# Estimates from a network trained on simulations for real and hypothetical materials (not simulated directly)

Calculations on the InAs/In0.4375Al0.5625As0.25Sb0.75 heterojunction, coherently strained to (001)-oriented In0.375Al0.625Sb with ML-HSE06 with spin–orbit coupling (remark: this method failed a lab check) yield a CBO (In0.4375Al0.5625As0.25Sb0.75 − InAs) of 1.08 eV.
With ML-r²SCAN, we obtain for the (1 0 0) surface plane of SnPt2Fe (P4/mmm) an electron work function of 4.55 eV.
With ML-r²SCAN+rVV10 with HSE06 band edges, we obtain for a Ca interstitial in HgCa2Se3 (Cc) (in the growth that favours it most) (remark: further charges may be stable) a midgap formation energy of 1.32 eV.
Calculations on a Ni3Au/a-HfSiO4 stack, with 2 O/nm² at the interface with ML-r²SCAN (remark: a learned potential made the glass) yield a rigid work of separation of 1.04 J/m2.
With ML-r²SCAN, we obtain for the (101) surface of KZn2InS4 (I-4) a surface formation energy of 0.42 J/m2.
Calculations on Pd2BaSb (Pmmn) with ML-r²SCAN yield a predicted bandgap energy of 0.00 eV.
With ML-r²SCAN, we obtain for Ta3V4Ni (P4/mmm) a ħω_p of 4.00 eV.
With ML-r²SCAN+rVV10 with HSE06 band edges, we obtain for orthorhombic HfSi(110)/half-Heusler ThNiSn(100) (remark: this method failed a lab check) an Ec − EF at the interface of -0.01 eV.
With ML-r²SCAN, we obtain for melt-quenched amorphous Si69B21Nb10 (remark: a learned potential made the glass) a formation energy E_f of 0.23 eV atom⁻¹.
Calculations on a GaN channel with an a-Ti0.7Ga0.3O1.85 dielectric with ML-r²SCAN with hybrid band edges (remark: a learned potential made the glass; this method failed a lab check) yield a conduction band discontinuity (Ti0.7Ga0.3O1.85 minus GaN) of 0.92 eV.
Calculations on GaLa4C (Fmm2) with ML-r²SCAN yield a shear modulus G of 18.5 GPa.
With ML-r²SCAN+rVV10, we obtain for the (11-20) surface plane of La4Te3S3 (R3m) a surface formation energy of 0.77 J/m2.
Calculations on Pt2Si(100) with a Sn(100) overlayer with ML-r²SCAN+rVV10 (remark: this method failed a lab check) yield a work of interfacial separation per unit area of 2.05 J/m2.
With ML-r²SCAN with HSE06 band edges, we obtain for the LaSn3–α-Ga2O3(11-20) interface (remark: this method failed a lab check) an Ec − EF at the interface of 0.75 eV.
With ML-r²SCAN, we obtain for CoFeCaB6 (P2/m) a predicted bandgap energy of 0.00 eV.
Calculations on CdFeGeTeS (R-3m) with ML-HSE06 yield a predicted bandgap energy of 0.45 eV.
With ML-r²SCAN+rVV10, we obtain for Pb9SnSr3Br26 (Amm2) a heat of formation of -1.34 eV atom⁻¹.
Calculations on GeTiO4 (P2/c) with ML-HSE06 yield a high-frequency relative permittivity of 4.92.
With ML-r²SCAN, we obtain for largely disordered Pb3Co on amorphous Al2O3 (remark: a learned potential made the glass; this method failed a lab check) a Φm,eff of 4.04 eV.
With ML-r²SCAN with HSE06 band edges, we obtain for the TiAl3–Ge(001) interface (remark: this method failed a lab check) an Ec − EF at the interface of 0.43 eV.
Calculations on melt-quenched amorphous Si60Se29Te11 with ML-r²SCAN+rVV10 (remark: a learned potential made the glass) yield a density ρ of 3.36 g/cm^3.
Calculations on melt-quenched amorphous Zr0.78Sc0.22OxNy (N/(N+O) = 0.47) with ML-r²SCAN+rVV10 (remark: a learned potential made the glass) yield an E-modulus of 149 GPa.
Calculations on C14H11FN2O3 (Cc) with ML-r²SCAN+rVV10 yield a heat of formation of -0.24 eV atom⁻¹.
Calculations on melt-quenched amorphous Si0.42Al0.38Ta0.2OxNy (N/(N+O) = 0.06) with ML-HSE06 (remark: a learned potential made the glass) yield a predicted gap with tail states of 4.43 eV.
With ML-r²SCAN, we obtain for PtGa2 on AlN(10-10) an interface energy per unit area of 2.00 J/m2.
Calculations on BiGa3TaS3Cl11 (Fdd2) with ML-LDA yield a shear modulus G of 6.4 GPa.
With ML-HSE06, we obtain for La on the Ba site in CaLa2BaS5 (I4/mcm) (remark: further charges may be stable) a (+1/0) CTL above the VBM of 2.22 eV.
With ML-HSE06, we obtain for Rb2BaCeIn12Se13S3 (P1) a predicted bandgap energy of 1.60 eV.
With ML-r²SCAN, we obtain for BaZnOS (P-1) a mean κ_lat at 300 K with no phonon–isotope scattering (r2SCAN phonon BTE) of 2.37 W m⁻¹ K⁻¹.
With ML-TASK, we obtain for Ag9Si2O11N (P1) a predicted bandgap energy of 1.03 eV.
With ML-r²SCAN, from the Fermi surface, we obtain for Li6Au3Tl (P21/m) an average plasma frequency of 3.77 eV.
Calculations on amorphous Sb12Ag55In21Se12 with ML-r²SCAN+rVV10 (remark: a learned potential made the glass) yield an E-modulus of 46.4 GPa.